# A fitted model's guesses for known or invented materials (not first-principles results)

Calculations on K2CeNp2S6 [C2/m] with ML-HSE06 yield a predicted band gap of 0.40 eV.

With ML-evGW0, we obtain for CdPb2O2IBr [Cm, #8] a predicted band gap of 3.53 eV.

With ML-evGW0, we obtain for CdZnS2 [I-42d, #122] a predicted band gap of 3.07 eV.

With ML-HSE06, we obtain for CaK6Si4O12 [C2/m, #12] a predicted band gap of 5.90 eV.

Calculations on HgZn2Te3 [Imm2] with ML-HSE06 yield a predicted band gap of 1.41 eV.

With ML-HSE06, we obtain for MgHf16Li2S7N18 [C2, #5] a predicted band gap of 2.16 eV.

Calculations on YK2CsCl4 [P2_1, #4] with ML-HSE06 yield a predicted band gap of 0.94 eV.

With ML-GW (G₀W₀@r²SCAN), we obtain for Bi3Ga15Te3Se2 [P6_3/m, #176] a predicted band gap of 0.62 eV.

Calculations on RhGa4 [I4/mmm] with ML-HSE06 yield a predicted band gap of 0.00 eV.

Calculations on Li4CoFeS4 [I222] with ML-HSE06 yield a predicted band gap of 2.28 eV.

With ML-HSE06, we obtain for C13H12Ag2O [P-1, #2] a predicted band gap of 3.56 eV.

With ML-HSE06, we obtain for Ca3Y4Sn11S20 [R-3m] a predicted band gap of 1.32 eV.